# Predictions of a model fitted to DFT (not calculations)

With ML-r²SCAN with hybrid band edges, we obtain for InP with a Sc0.6Zr0.4O1.7 overlayer (remark: a learned potential made the glass; this method failed a lab check) a ΔE_c (Sc0.6Zr0.4O1.7 relative to InP) of 2.39 eV. Calculations on the (3-1-21) face of rhombohedral Bi3LaO6 [R-3] with ML-r²SCAN yield a surface energy σ of 0.34 J m⁻². Calculations on SiV on a ZrO2 substrate with ML-r²SCAN (remark: a learned potential made the glass) yield an unrelaxed W_ad of 1.73 J m⁻². Calculations on the (100) face of tetragonal SrLiNaGeO4 [I-4] with ML-r²SCAN yield an ionization potential (IP) of 6.05 eV. With ML-r²SCAN+rVV10, we obtain for the (110) face of cubic SnPb31Se32 [Pm-3m] an ionization potential (IP) of 4.59 eV. Calculations on Al3B4 [R-3] with ML-r²SCAN yield an α_V/3 at room temperature of 9.8 ppm/K. With ML-r²SCAN, we obtain for the (0001) face of rhombohedral Zn2CaO3 [R-3m] a surface energy σ of 0.80 J m⁻². Calculations on a germanium monovacancy in rhombohedral LiGePS [R3m] with ML-r²SCAN with HSE06 band edges (remark: further charges may be stable) yield a transition level ε(0/-) measured from the VBM of 0.88 eV. Calculations on an isolated Fe impurity in rhombohedral Bi [R-3m] with ML-r²SCAN+rVV10 yield a solution energy referenced to the solute's elemental chemical potential of 2.13 eV. With ML-HSE06, we obtain for tetragonal RhBi3O6 [I-4] a predicted band gap of 1.79 eV. Calculations on ZrAsS [P4/nmm] with ML-HSE06+D3 yield a predicted band gap of 0.00 eV. With ML-r²SCAN+D3, we obtain for amorphous As12Si5Se83 (remark: a learned potential made the glass) a predicted energy gap excluding band tails of 1.68 eV. With ML-r²SCAN, we obtain for triclinic Y2BeTe2MoO11 [P-1] a r2SCAN electronic dielectric constant of 4.16. Calculations on the Hf-terminated orthorhombic perovskite-type SrHfO3(101)–Y(0001) interface with ML-r²SCAN+rVV10 (remark: this method failed a lab check) yield an ideal work of separation (W_sep) of 1.88 J m⁻². With ML-r²SCAN, we obtain for orthorhombic BiNiHf [Pmma] a predicted band gap of 0.00 eV. With ML-r²SCAN with HSE06 band edges, we obtain for a barium interstitial in monoclinic ordered Ba2Mg0.25Zn0.75O2F2 [P2/m] (remark: further charges may be stable) a transition level ε(+/0) measured from the VBM of 3.70 eV.